formula	space group	system	functional	median free path (heat carriers) [nm]
BaYSe2F	P4/mmm, No. 123	T = 300 K	ML-r2SCAN+rVV10	3.60